Machine-learning estimates, not calculations

| formula | method | remark | interfacial work of separation [J m-2] |
|---|---|---|---|
| Im-3m W(111) on Fdd2 Sr3P4(010) | ML-predicted r2SCAN+rVV10 | this method failed a lab check: work of separation | 2.16 |